Surrogate-model predictions

[estimated r2SCAN+rVV10] cubic Ag(110) with a tetragonal Fe₂B(001) overlayer: ideal work of separation (W_sep) = 2.36 J/m2